Please note that all values here are machine-learned estimates of the indicated method's results, not actual calculations or measurements. Some random noise has been added.

The value we adopt for the ML-estimated HSE06 binding energy (positive if they attract) (between neutral defects) of Cl on a lattice site next to Al on a lattice site in elemental silicon-I is 2.2 eV.
For a substitutional Te dopant neighboring an Au interstitial in diamond-cubic germanium (Fd-3m), the ML-estimated HSE06 E$_b$ for neutral defects (positive means attraction) is 1.2 eV.
Question: For the Nb-vacancy pair (Nb_Si–Va_Si) in zinc-blende SiGe (ordered alloy structure), what is the pairing energy for neutral defects (positive = bound) in ML-estimated HSE06? Answer: 2.7 eV.
Note on a Pt–N defect pair (Pt_i–N_i) in zinc-blende Si0.5Ge0.5 (F-43m, atomically ordered alloy): binding energy (positive if they attract) (between neutral defects) with ML-estimated HSE06 is 1.9 eV.
The predicted full dissociation energy (cost of separating the cluster into a vacancy and individual dopants, all neutral) for a single BBe3V defect in Si (silicon), using ML-estimated HSE06, is 4.7 eV.
With exchange and correlation described by ML-estimated HSE06, the binding energy Eb (positive means attraction) for neutral defects for Au incorporated on the Si sublattice next to Cd incorporated on the Si sublattice in zinc-blende SiGe (F-43m, #216, modeled as an ordered alloy) is about 0.5 eV.
What does ML-estimated HSE06 give for the complex binding energy (positive if bound) for neutral pair from neutral constituents of a pair made of a Bi atom occupying a Ge lattice site and Pt at an interstitial site (Bi_{Ge}–Ptᵢ) in zincblende Si₀.₅Ge₀.₅ (ordered alloy)? 0.2 eV.
Density functional theory with ML-estimated HSE06 puts the E_b for neutral pair from neutral constituents (energy cost of separating the pair) for a Se substitutional next to an interstitial Cl atom in Si at about 1.40 eV.
The overall cluster binding energy (all species neutral, positive when more stable than the fully separated parts) that ML-estimated HSE06 assigns to a monovacancy with one Mg and three P substituted in its first shell in Si is 7.4 eV.
With exchange and correlation described by ML-estimated HSE06, the incremental interstitial binding energy for an extra Li atom between lattice sites attached to a vacancy whose nearest neighbours include four Zn in diamond-cubic Ge (Fd-3m) (remark: all defects neutral) is about 1.3 eV.
According to ML-estimated HSE06, the E_bind for neutral defects (energy cost of separating the pair) for the In_Ge–Mn_Si pair in zinc blende SiGe (ordered alloy structure) equals about 0.3 eV.
The ML-estimated HSE06 pair binding energy for neutral pair from neutral constituents (isolated defects minus complex) for a complex of substitutional H and S in an interstitial position in diamond-cubic Ge is about 2.53 eV.
Entry for an extra Ru atom between lattice sites trapped by a monovacancy with one S substituted in its first shell in diamond cubic elemental silicon: ML-estimated HSE06 sequential binding energy (energy with which the preformed neutral cluster holds one further neutral interstitial) = about 3.4 eV.
ML-estimated HSE06 predicts the Eb (neutral pair from neutral constituents, positive if bound) for ruthenium in an interstitial position next to a carbon substitutional on silicon (Ru_i–C_Si) in zincblende Si0.5Ge0.5 (F-43m, ordered mixed crystal) to be -0.1 eV.
Evaluating the association energy for neutral defects (positive if bound) for a Cu interstitial next to a Li interstitial in diamond-cubic germanium (Fd$\bar{3}$m) with ML-estimated HSE06 gives 0.8 eV.
As for Br on the Ge site next to Sb on the Ge site (Br_Ge–Sb_Ge) in zinc blende Si₀.₅Ge₀.₅ (alloy in an ordered configuration), the Eb (isolated defects minus complex) for neutral pair from neutral constituents with ML-estimated HSE06 comes out at 0.79 eV.
With exchange and correlation described by ML-estimated HSE06, the interstitial trapping energy (energy before capture minus energy after, neutral charge states throughout) for Ge (germanium) containing the Mn interstitial attached to a vacancy decorated with two As on adjacent substitutional sites is 3.46 eV.
